NiSi₂(111)/1L-WSSe (Se side down) contact; ML-r²SCAN+rVV10 with HSE06 band edges (remark: this method failed a lab check); electron barrier 1.13 eV
Ti₂CCl₂/1L-WSi₂N₄ contact; ML-r²SCAN+rVV10 with HSE06 band edges (remark: this method failed a lab check); electron barrier 2.00 eV
CaGaO₄B in No. 37, aluminum-on-boron substitution (AlB); ML-r²SCAN with HSE06 band edges (remark: further charges may be stable); transition level above valence band (0/-1) 5.99 eV
Y3InO6 in R-3, (21-34) surface; ML-r2SCAN; surface energy 1.36 J/m2
Ta₅Mg (0 0 1) surface in No. 2; ML-r2SCAN; work function 3.61 eV
Sc2TiCN2 in I4/mmm, (101) surface; ML-RPBE; adsorption energy of H by RPBE -0.73 eV
MgCdBi2O5 in P21/c, (101) surface; ML-r2SCAN; surface energy 0.57 J/m2
Zn₈SiSn₁₅O₄₀ in No. 8; ML-r²SCANh; predicted band gap 2.72 eV
ZrSc₂O₅ in No. 2; ML-r²SCANh (remark: without LO-TO splitting); highest zone-center phonon frequency 743 cm-1
RbCuO in I4/mmm, (110) surface, from the bulk band edges; ML-r2SCAN; ionization energy 2.52 eV
Ti7Cu6MoN2 in R-3m; ML-r2SCAN; formation energy -0.59 eV/atom
Os/GaN(10-10) stack; ML-r²SCAN with HSE06 band edges (remark: this method failed a lab check); electron barrier 1.33 eV